Machine-learning estimates, not calculations

ML-predicted HSE06 run on monoclinic ZrO2 (space group P2_1/c), Li in an interstitial position paired with vanadium in an interstitial position (remark: shallow levels aren't counted) finished: (+/0) defect level above the top of the valence band = 4.45 eV